Ca2NiGa2 (space group C2/m)
functional: ML-DFT-r2SCAN
single-crystal elastic constant C66: 24.7 GPa

Sr4GaP4 (space group P42/nmc)
functional: ML-r2SCAN+rVV10
VLT (10 nm film): 70.3 %

C9H18Cl4Y3O2P3 (space group P-1)
functional: ML-DFT-r2SCAN
E_g (r2SCAN, no SOC): 4.38 eV

PdPt2Bi2 (space group R-3m)
functional: ML-DFT-r2SCAN
maximum phonon gap: 0 cm-1

TbHBrCl (space group P21)
functional: ML-DFT-HSE06
remark: 4f levels left out
predicted E_gap with SO coupling: 4.83 eV

Cr4C2Cl5 (space group Immm)
functional: ML-r2SCAN+rVV10
ε″ (interband, 1.5 eV): 4.24

RbInP2O7 (space group P21/c), at 300 K
functional: ML-DFT-r2SCAN
percentage of lattice thermal conductivity from wave-like tunnelling: 34.7

TlSbO3 (space group R-3), (10-10) slab
functional: ML-DFT-r2SCAN
offset of occupied surface levels above the VB edge: 0.173 eV